Estimated by a model fitted to DFT

estimated r2SCAN+rVV10 run on R-3m Bi2Te3(0001)/Fd-3m C(111) stack finished: work of separation = 1.2 J/m²
estimated r2SCAN+rVV10 run on Im-3m V(100) on I4/m Nb4N5(001) finished: work of separation = 5.1 J/m²
estimated r2SCAN+rVV10 run on P-3m1 Ti2O(0001)/R-3m KLuS2(0001) stack (remark: this method failed a lab check: work of separation) finished: work of separation = 0.5 J/m²
estimated r2SCAN+rVV10 run on P63/mmc Ru2B3(10-10)/Fd-3m LaMg2(110) stack finished: work of separation = 3.1 J/m²